Surrogate-model predictions

{"formula": "m-zirconium oxide", "case": "complex of N in an interstitial position and a native O interstitial", "xc": "estimated HSE", "binding energy (positive if they attract) (N_i(+2) + O_i(0) → N_i–O_i(+2)) [eV]": 0.6}
{"formula": "monoclinic hafnium dioxide", "sg": "P2_1/c", "case": "complex of Ba substituting for Hf and a native O interstitial", "xc": "ML-HSE", "binding energy (positive if they attract) (between neutral defects) [eV]": 1.6}
{"formula": "alpha-aluminium oxide", "sg": "R-3c", "case": "complex of Mg substituting for Al and Na substituting for Al", "xc": "ML-estimated HSE", "binding energy (positive if they attract) (between neutral defects) [eV]": 0.91}
{"formula": "3C-SiC", "sg": "F-43m", "case": "C on Si's site next to Te on C's site", "xc": "surrogate HSE", "binding energy (positive if they attract) (C_Si(0) + Te_C(+2) → C_Si–Te_C(+2)) [eV]": 1.23}
{"formula": "diamond cubic Si", "sg": "Fd-3m", "case": "B on Si's site next to Sc on Si's site", "xc": "surrogate HSE", "binding energy (positive if they attract) (B_Si(-1) + Sc_Si(+1) → B_Si–Sc_Si(0)) [eV]": 0.85}